ML estimates for materials that may not exist.

With ML-r2SCAN+rVV10, we obtain for Sc$_{0.93}$La$_{0.07}$O$_{1.5}$ glass (remark: a learned potential made the glass) a density ρ of 4.09 g/cc. With ML-r2SCAN+rVV10, we obtain for Se$_{39}$Si$_{14}$Te$_{19}$Ti$_{28}$ glass (remark: a learned potential made the glass) a density ρ of 4.28 g/cc.